Hf₆C₅Sb₂ in No. 166 | ML-r²SCAN+rVV10 | rigidity modulus: 80 GPa